KAg(PO3)2 (P21/c) by ML-r2SCAN → electron density-of-states effective mass 0.60 m_0
S8H4Br4N2O4 (C2/c) by ML-r²SCAN+rVV10 → electron density-of-states effective mass 5.1 m_0
BaBSe3 (P21/c) by ML-r²SCAN+rVV10 → electron density-of-states effective mass 2.51 m_0
Al4LaCa2B3O14 (P2_1/c) by ML-r2SCAN → electron density-of-states effective mass 6.9 m_0